ML estimates for real and hypothetical materials (not calculations)

ML-r²SCAN+rVV10 gives orthorhombic CsSbAs (Fmmm) a hole mass of 0.7 m_e. ML-r2SCAN predicts that glassy Al–Si–Y–O (28.5 at.% Al, 7.7 at.% Si, 2.3 at.% Y and 61.5 at.% O) (remark: a learned potential made the glass) has a formation energy of -3.1 eV/atom. ML-RPBE gives the (10-11) surface of RbHf7N8 (P-6m2) an adsorption energy of H by RPBE of -0.8 eV. ML-r2SCAN predicts that glassy ZrTaN (atomic ratio Zr:Ta:N = 60:7:33) (remark: a learned potential made the glass) has a formation energy of -1.0 eV/atom. ML-r2SCAN predicts that trigonal Tc10Ta10Ge4C3Se3 (P3m1) has a plasma frequency of 2.2 eV. ML-r2SCAN gives the (201) surface of orthorhombic Ni13Sc4C4 (Cmmm) a surface energy of 2.0 J/m2. ML-r²SCAN+rVV10 gives glassy Zr–Ti–Sc–O (24.9 at.% Zr, 7.1 at.% Ti, 1.7 at.% Sc and 66.4 at.% O) (remark: a learned potential made the glass) a density of 5.2 g/cm³. ML-r²SCAN+rVV10 predicts that gallium arsenide (111)B on barium hexafluorotitanate (10-10) (remark: this method failed a lab check) has a work of separation of 0.3 J/m². ML-r²SCAN with HSE06 band edges gives Ti on Al's site in AlP (F-43m) (remark: further charges may be stable) a transition level above valence band (+1/0) of 1.2 eV. ML-r²SCAN+rVV10 gives titanium nitride (001) on a dinickel silicide (210) substrate (remark: this method failed a lab check) a work of separation of 2.0 J/m². an ML model of a dielectric-dependent hybrid+SOC predicts that KTa0.5Sb0.5O3/SrTiO3 on K0.5Na0.5TaO3(001) (remark: this method failed a lab check) has an electron barrier from the first layer into the second of -1.0 eV. ML-r²SCAN+rVV10 predicts that the (211) surface of tetragonal Bi4Au2Ba (P4_2/mnm) has a surface energy of 0.6 J/m2. ML-r2SCAN predicts that a neutral Ga vacancy in Ca4GaFeNi6 (I4/mmm) (Ga-rich) has a formation energy of 2.7 eV. ML-HSE06 gives glassy SiSbTeS (atomic ratio Si:Sb:Te:S = 20:4:3:73) (remark: a learned potential made the glass) an estimated gap without tail states of 2.9 eV. ML-r2SCAN gives monoclinic Al2Ca5Ge5 (C2/m) a plasma frequency of 2.4 eV. ML-RPBE predicts that the (110) surface of tetragonal Ga5Zn6Nb2Tb5 (P4/mmm) has an adsorption energy of H by RPBE of -0.9 eV. ML-r2SCAN predicts that crystalline Ti3Ag on amorphous ZrO2 (remark: a learned potential made the glass; this method failed a lab check) has an effective work function of 3.6 eV. ML-r2SCAN gives a neutral N vacancy in BAlN2 (P3m1) (N-rich) a formation energy of 5.6 eV. an ML model of a dielectric-dependent hybrid+SOC predicts that a strontium stannate/SrZrxHf1−xO3 (x = 0.75) heterostructure on a (001) NaSbO3 substrate (remark: this method failed a lab check) has a hole barrier from the first layer into the second of -0.3 eV. ML-HSE06+SOC predicts that an In0.8125Ga0.1875As0.875Sb0.125/In0.4375Al0.5625As0.9375Sb0.0625 heterostructure on a (001) In0.8125Ga0.1875As substrate (remark: this method failed a lab check) has an electron barrier from the first layer into the second of 0.7 eV. ML-HSE06 predicts that Mo on Ta's site in KTl2TaS4 (P1) (remark: further charges may be stable) has a transition level above valence band (0/-1) of 2.0 eV. ML-r2SCAN gives orthorhombic W2B17 (Amm2) an estimated band gap of 0.0 eV. ML-r²SCAN+U+rVV10 gives the (110) surface of cubic MnF2 (Fd-3m) a surface energy of 0.7 J/m2. ML-r²SCAN+rVV10 predicts that P63mc AlN(11-20) on P-3m1 SrZn2P2(0001) (remark: this method failed a lab check) has a work of separation of 1.3 J/m². ML-r²SCAN with HSE06's shift predicts that glassy Si–Zr–Sr–Al–O–N (15.4 at.% Si, 14.6 at.% Zr, 6.9 at.% Sr, 3.7 at.% Al, 33.3 at.% O and 26.1 at.% N) (remark: a learned potential made the glass; this method failed a lab check) has an estimated Tauc gap of 3.7 eV. ML-r²SCAN+rVV10 with HSE06 band edges gives the Gd3NbO7(100)/monoclinic HZO(001) [ferroelectric hafnia (100)] heterointerface (remark: 4f levels left out) a valence offset (film less substrate) of 0.8 eV. ML-r2SCAN predicts that the Ir impurity in Ni at T = 550 K has a free energy of segregation to grain boundaries of -0.2 eV. ML-r²SCAN+rVV10 predicts that tetragonal Hg4Te2OS (I-4) has a bulk modulus of 52 GPa. ML-RPBE predicts that the (201) surface of orthorhombic SrIr5Li2 (Pbam) has an adsorption energy of N by RPBE of -0.8 eV. ML-r2SCAN predicts that L12 Rh3V (remark: without LO-TO splitting) has a highest zone-center phonon of 230 cm-1. ML-r²SCAN+rVV10 with HSE06 band edges predicts that Pb(111) on KBr(110) (rock salt structure) has an electron barrier of 2.4 eV. ML-r2SCAN predicts that orthorhombic YZnKSe3 (Cmcm) has a shear modulus of 16 GPa.